Compound & Symmetry & Method & Estimated band gap [eV] \\
\hline
Ni$_3$AuGe$_6$ & R$\bar{3}$m, #166 & ML-r2SCAN & 0.00 \\